Neural-network predictions (not first-principles results):

compound & symmetry & system & functional & remark & result \\
\hline
RuInBa$_{2}$O$_{6}$ & Fm$\bar{3}$m & - & ML-r²SCAN & - & estimated band gap 1.14 eV \\
interface of CdTe$_{0.25}$S$_{0.75}$ with Al$_{0.625}$In$_{0.375}$Sb on a (001) GaSb substrate & - & - & ML-HSE06 with spin–orbit coupling & this method failed a lab check & valence band lineup (CdS$_{0.75}$Te$_{0.25}$ measured from In$_{0.375}$Al$_{0.625}$Sb) -1.23 eV \\
Ti3Te3Se8S4 & Pm & - & ML-GW (G0W0 from r2SCAN) & - & estimated band gap 0.93 eV \\
Pt$_{3}$Y$_{2}$Si & P2$_{1}$ & (001) slab & ML-r²SCAN & - & workfunction 3.59 eV \\
La$_{2}$ZnW$_{6}$ & P1 & - & ML-r²SCAN & - & bulk modulus B 141 GPa \\
Sn(100) on CaCO3(10−14) (calcite structure) & - & - & ML-r2SCAN+rVV10 & this method failed a lab check & interface separation energy 0.37 J/m² \\
amorphous zirconium germanium titanium oxide (Zr$_{0.93}$Ge$_{0.04}$Ti$_{0.03}$O$_{2}$) & - & - & ML-r2SCAN+rVV10 & a learned potential made the glass & mass density 5.45 g/cm3 \\
CoAu & P4/mmm & (201) surface & ML-r²SCAN & - & workfunction 4.72 eV \\
In$_{2}$Cu$_{3}$LuO$_{6}$ & Imma & - & ML-HSE06 & - & estimated band gap 2.03 eV \\
film of Pd (111) on AgScSe$_{2}$ (10$\bar{1}$0) & - & - & ML-r2SCAN+rVV10 & this method failed a lab check & work of separation per unit area 2.02 J/m² \\
Pd$_{2}$Mg$_{2}$Se & R$\bar{3}$m & (01$\bar{1}$5) slab & ML-r²SCAN & - & workfunction 4.00 eV \\
GaCuRh$_{2}$ & P4/mmm & - & ML-r²SCAN & - & electron-phonon resistivity at 300 K 9.9 μΩ-cm \\
AgNa3In4Te8 & P1 & neutral Ag vacancy, Ag-rich & ML-r2SCAN+rVV10 & - & formation energy 0.87 eV \\
Cu & Fm-3m & dilute Ta solute & ML-r²SCAN & - & solution enthalpy referenced to the pure solute element 1.39 eV \\
CuPd (110) in contact with AlPO$_{4}$ (10$\bar{1}$2) & - & - & ML-r2SCAN+rVV10 with HSE06 band edges & - & n-type SBH 3.23 eV \\
LiTlO$_{2}$ & P2$_{1}$2$_{1}$2$_{1}$ & - & ML-r2SCAN+rVV10 & - & formation enthalpy -1.33 eV atom⁻¹ \\
Mg$_{5}$Te$_{4}$O & I$\bar{4}$m2 & - & ML-HSE06 & - & ion-clamped dielectric constant 5.00 \\
a-Si-Y-Ti-O-N (cation ratio Si:Y:Ti = 63:23:14, N/(N+O) = 0.28) & - & - & an ML model of a learned potential & - & mass density 3.40 g/cm3 \\
a-Ge–Si–As–Te–Se (18 at.% Ge, 10 at.% Si, 15 at.% As, 17 at.% Te and 40 at.% Se) & - & - & an ML model of a learned potential & - & mass density 4.24 g/cm3 \\
ZnCr$_{2}$Sc & P4/nmm & Sc and Cr on each other's sites, charge: 0 & ML-r²SCAN & - & swap energy ΔE$_{swap}$ for two nearby atoms 1.11 eV \\
MoAl$_{5}$/β-Ga$_{2}$O$_{3}$ (001) contact & - & - & ML-r2SCAN with HSE06 band edges & this method failed a lab check & n-type SBH -0.13 eV \\
Ti$_{3}$AlN$_{4}$ & R$\bar{3}$m & - & ML-r2SCAN, quasi-harmonic to first order & - & α$_{V}$/3 at 300 K (r2SCAN) 7.9 ppm/K \\
CaMnFeC2 & I-4m2 & (114) surface & ML-r²SCAN & - & workfunction 3.15 eV \\
MoVSrO$_{6}$ & P4/mbm & - & ML-HSE06 & - & estimated band gap 2.10 eV \\
Cd$_{2}$EuI$_{6}$ & P$\bar{3}$1m & - & ML-r2SCAN+rVV10 & - & estimated band gap 0.66 eV \\
AlTlNa$_{2}$Te$_{4}$ & I$\bar{4}$ & - & ML-r2SCAN+rVV10 & - & m$_{h}$* 0.80 mₑ \\
interface of Ge$_{0.25}$Si$_{0.75}$ with GaSb$_{0.6875}$P$_{0.3125}$ on a (001) GaAs substrate & - & - & ML-HSE06 with spin–orbit coupling & this method failed a lab check & valence band lineup (Si$_{0.75}$Ge$_{0.25}$ measured from GaP$_{0.3125}$Sb$_{0.6875}$) -0.65 eV \\
Ra8K8O19 & Cm & (11-1) surface & ML-r²SCAN & - & surface formation energy 0.43 J/m² \\
interface of KSb$_{0.5}$Nb$_{0.5}$O$_{3}$ with Sr$_{0.5}$Pb$_{0.5}$Zr$_{0.5}$Ge$_{0.5}$O$_{3}$ on a (001) K$_{0.5}$Na$_{0.5}$Ta$_{0.25}$Nb$_{0.75}$O$_{3}$ substrate & - & - & an ML model of a dielectric-dependent hybrid with spin–orbit coupling & this method failed a lab check & conduction band lineup (Sr$_{0.5}$Pb$_{0.5}$Zr$_{0.5}$Ge$_{0.5}$O$_{3}$ measured from KNb$_{0.5}$Sb$_{0.5}$O$_{3}$) 0.85 eV \\
Co (0001) in contact with Ti-terminated PbTiO$_{3}$ (100) & - & - & ML-r2SCAN+rVV10 with HSE06 band edges & - & n-type SBH 0.80 eV \\
Ti$_{3}$Rh$_{5}$/ZnSe (110) contact & - & - & ML-r²SCAN & - & interfacial energy σ 0.98 J/m² \\
Ta$_{3}$Ru gate electrode on SiO$_{2}$ & - & - & ML-r²SCAN & a learned potential made the glass & work of adhesion W$_{ad}$ for rigid separation 2.25 J/m² \\